Values estimated by a neural network for known or invented materials (not first-principles results):

Crystal  Theory  Remark  Dens. [g/cm3]
Si₀.₅₂Ta₀.₂₇Y₀.₂₁O₀.₈₇N₀.₇₇ glass  ML-r2SCAN+rVV10  a learned potential made the glass  5.35